compound, theory, remark, formation energy [eV/atom]
amorphous Sb26S31Nb43, ML-r2SCAN+rVV10, a learned potential made the glass, -0.48
a-GeGaYOx (Ge:Ga:Y = 46:38:16), ML-r2SCAN+rVV10, a learned potential made the glass, -2.14
a-ZnSiBaOx (Zn:Si:Ba = 52:36:12), ML-r2SCAN+rVV10, a learned potential made the glass, -2.43
"a-Nb–Bi–Se (47 at.% Nb, 42 at.% Bi and 11 at.% Se)", ML-r2SCAN+rVV10, a learned potential made the glass, 0.01
"a-Ge–Si–Te (28 at.% Ge, 15 at.% Si and 57 at.% Te)", ML-r2SCAN+rVV10, a learned potential made the glass, 0.06
amorphous W56P25Ba19, ML-DFT-r2SCAN, a learned potential made the glass, -0.04
amorphous Ti54Si36Pb10 oxide, ML-r2SCAN+rVV10, a learned potential made the glass, -3.04
a-TiTaAlOx (Ti:Ta:Al = 66:25:9), ML-r2SCAN+rVV10, a learned potential made the glass, -3.21